* La2PdSi2 (C2/m): ML-r²SCAN elastic tensor component C66 38.4 GPa
* ZnU₈Ca₃O₂₄ (P1, #1): ML-r²SCAN+U elastic tensor component C66 54.1 GPa
* GaZn₂La₂ (Cmmm, #65): ML-r²SCAN elastic tensor component C66 28.5 GPa
* Sn₃Ag₄ZnBa₂ (P-4m2, #115): ML-r²SCAN elastic tensor component C66 13.9 GPa
* MoNdB₃ (I4mm, #107): ML-r²SCAN elastic tensor component C66 164.7 GPa
* MgCo2O4 (Cmce): ML-r²SCAN elastic tensor component C66 87.0 GPa
* Cu2PdS4 (P-1): ML-r²SCAN elastic tensor component C66 25.7 GPa
* AgCuSr₃ (Cmmm, #65): ML-r²SCAN elastic tensor component C66 12.0 GPa
* La4CoNiAg6 (Fmm2): ML-r²SCAN elastic tensor component C66 21.9 GPa
* Ti2Ru3Ge (P4/mmm): ML-r²SCAN elastic tensor component C66 113.8 GPa
* TiPdO₄ (P2/c, #13): ML-r²SCAN+U elastic tensor component C66 108.9 GPa
* C6H10ZnN8O6 (P-1): ML-r²SCAN+rVV10 elastic tensor component C66 13.6 GPa